Formula & Functional & Remark & Work per unit area to separate the interface into two free surfaces [J m-2] \\
\hline
film of AlAs(100) on YAg(100) & ML-r²SCAN+rVV10 & this method failed a lab check & 2.79 \\
film of BaZnF4(010) on Ni3Ge(111) & ML-r²SCAN+rVV10 & this method failed a lab check & 0.64 \\
film of RuSi(110) on monoclinic HfO2(111) & ML-r²SCAN+rVV10 & this method failed a lab check & 1.43 \\
film of MnIr(110) on AgScO2(01-12), coincidence cell 2 & ML-r²SCAN+rVV10 & this method failed a lab check & 1.90 \\
film of Fe(100) on KCl(100) & ML-r²SCAN+rVV10 & this method failed a lab check & 0.34 \\
film of As2Se3(010) on K3Bi(0001) & ML-r²SCAN+rVV10 & this method failed a lab check & 0.53 \\
film of AgGaSe2(103) on ThO2(110) & ML-r²SCAN+rVV10 & this method failed a lab check & 0.92 \\
film of Zr3O(0001) on LaBO3(100) & ML-r²SCAN+rVV10 & this method failed a lab check & 1.86 \\
film of Ba2ZrO4(001) on TaSn2(0001) (P6_222), coincidence cell 3 & ML-r²SCAN+rVV10 & this method failed a lab check & 1.18 \\
Pbca ZnAs(010) on P-3m1 Ge2Sb2Te5(0001) & ML-r²SCAN+rVV10 & this method failed a lab check & 0.31 \\
film of Co2MnAl(110) on AlF3(0001) & ML-r²SCAN+rVV10 & this method failed a lab check & 0.96 \\
I-4 Cu2ZnSnSe4(100) on P63/mmc Ru(10-11), fit 3 & ML-r²SCAN+rVV10 & this method failed a lab check & 2.78 \\